1. Ti₁₅Hf₃C₃N₁₇ in No. 72: ML-r²SCAN R(550 nm) 23.7 %
2. Mg8ZnCu4Sn2Au in P4/nmm: ML-r²SCAN R(550 nm) 77.9 %
3. CrW₃B₂ in No. 42: ML-r²SCAN R(550 nm) 53.5 %
4. PdSnSb4 in P2/m: ML-r2SCAN+rVV10 R(550 nm) 73.0 %
5. ZnMg₂ in No. 62: ML-r²SCAN R(550 nm) 85.1 %
6. PdIr₆ZnMg₁₀La₂ in No. 38: ML-r²SCAN R(550 nm) 57.5 %
7. In₂CaGe₂ in No. 164: ML-r²SCAN R(550 nm) 53.7 %
8. Zn₄PtSr₂Ge₃ in No. 115: ML-r²SCAN R(550 nm) 50.7 %